Estimates, from a fitted model

Each compound, then its ML-estimated band gap energy [eV]
Cs₅Na₆Ga₁₁O₂₂, 4.58
Ba₂V₂Te₃O₁₅, 2.64
Zn₆V₃MgRb₃O₁₆, 3.19
Cd₃Se₂Br₂, 2.42
Ag₂Te₀.₀₈Se₀.₉₂, 0.35
C0.6O0.4, 3.29
Tl₀.₇₉In₀.₈Sn₀.₂₁Se₂, 1.73
NaRb2InCl6, 4.65
BaSrMn₀.₀₅Mg₀.₉₅As₂, 1.21
As₅Dy, 0.51
ZnI₁.₂Cl₀.₈O₆, 4.55
Ag₀.₇Li₀.₃FeAs₂O₇, 2.12
SnS₀.₆₆Se₀.₃₄, 1.02
W0.95V0.05S2, 1.94
Ca₂GeCl₂O₃ (I4/m), 5.44
BaLiSbSe2.85S0.15, 1.67